However they are worded, all statements below give machine-learned estimates of the named method's results, not calculations or measurements. Some random noise has been added.

For an overlayer of Rh (111) on rutile-structured TiO2 (110) with B impurities at 5.2e14 cm⁻² at the buried interface (remark: not checked against measurements), the ML-predicted r²SCAN work of separation is 1.9 J m⁻².
In ML-predicted r2SCAN+rVV10, the film-substrate work of separation (including relaxation, with the impurity remaining on the surface where it is more stable) associated with Na (110) in contact with TaB (111) across an interface containing F at a coverage of 1.40 ML (remark: this method has passed no lab check, and failed one on pairs that react) is about 0.8 J m⁻².
The short answer is that the ML-predicted HSE06 binding energy (positive if they attract) (between neutral defects) for a zirconium–vacancy defect pair (Zr_i–V_Si) in diamond cubic silicon is about 2.93 eV.
Q: What is the ML-predicted HSE06 binding energy (positive if they attract) (between neutral defects) for a vacancy of N next to Sn on Si's site in Si2N2O (Cmc21)? A: 3.0 eV.
With ML-predicted HSE06, the E_bind for neutral pair from neutral constituents (isolated defects minus complex) for a vacancy of Si next to interstitial S in zinc-blende SiGe (F-43m, an ordered alloy) is 3.12 eV.
If you need the segregation energy per dopant atom for TaGe2 on Si (001) with Sn on a host lattice site at the interface (remark: an idealized interface), ML-predicted r²SCAN gives -0.7 eV.
Density functional theory with ML-predicted r²SCAN puts the segregation energy for one Se atom in place of a host Si atom where ScPt3 meets Si (001) (remark: an idealized interface) at about -1.52 eV.
For F on C's site next to interstitial Ni in 3C-SiC (F-43m), ML-predicted HSE06 gives the binding energy (positive if they attract) (between neutral defects) as 3.3 eV.
For Cd on Ge's site next to vanadium on Ge's site in diamond-cubic Ge (Fd-3m), the binding energy of the complex for neutral defects (isolated defects minus complex) expected from ML-predicted HSE06 is about 0.49 eV.
What does ML-predicted r²SCAN give for the minimum segregation energy (interface minus semiconductor interior, at the most favourable site) of Zr2Si on Si (111) with the P_Si substitutional defect at the interface (remark: an idealized interface)? -1.4 eV.
Our ML-predicted HSE06 estimate of the binding energy (positive if they attract) (between neutral defects) for a Zn interstitial defect neighboring a Be substitutional on B in zincblende BAs is about 2.8 eV.
In ML-predicted HSE06, the interstitial-to-cluster binding energy associated with the Zr interstitial bound to the vacancy-dopant cluster Ga3V in Si (elemental silicon) (remark: all defects neutral) is 1.79 eV.
Note that the ML-predicted r²SCAN dopant segregation energy (best interface site relative to the semiconductor interior, negative if the interface is preferred) for the Nb3Au2 (relaxed from COD 1510447)/SiGe (110) heterointerface hosting one Fe atom in an interstitial position (remark: an idealized interface) is -2.8 eV.
Next is an interface holding an amount of Cr equivalent to 1/3 ML between W (110) and S-terminated Ti2SC (0001) (remark: not checked against measurements), where ML-predicted r²SCAN puts the work of separation after relaxation at 2.3 J m⁻².
Next is the nitrogen-phosphorus pair (N<sub>i</sub>–P<sub>O</sub>) in HfZrO<sub>4</sub> (hafnium zirconium oxide) (Pc, #7, an ordered alloy), where ML-predicted HSE06 puts the binding energy E<sub>b</sub> (neutral defects, positive if bound) at 4.00 eV.
Modelling an In_Ti-Pdᵢ pair in rutile titanium dioxide with ML-predicted HSE06, one finds that the binding energy E_b for neutral defects (positive = bound) is 3.7 eV.
ML-predicted r²SCAN | interstitial C at the interface that Si (001) forms with PtGe (remark: an idealized interface) | solute segregation energy (energy with the dopant at its preferred interface site less that with it in the semiconductor) | about -2.5 eV
